Surrogate-model predictions

Mo substituting for Ga in the first coordination shell of S at a site normally held by O in beta-Ga2O3 [C2/m] was studied in ML-estimated HSE06, where its defect-pair binding energy for Mo_Ga(+3) + S_O(+2) → Mo_Ga–S_O(+5) equals -1.44 eV.